Estimates, from a fitted model

# ML-estimated elastic stiffness c_12 [GPa]; ML-estimated bulk modulus [GPa]; ML-estimated volume per atom [Å³/atom]
Co3N: 140 207 9.86
Ni0.71Zn0.29: 130 164 11.65
LuCo2B2C: 160 211 10.46
Bi0.72Sb0.28: 25 35.0 34.3
ZnPBr5: 7.4 11.6 31.3
Nb6.28Co6.72: 150 224 14.02
PdZnO2 (R-3m): 100 159 11.46
hexagonal Cd0.3Zn0.7 (P6_3/mmc): 43 56 17.21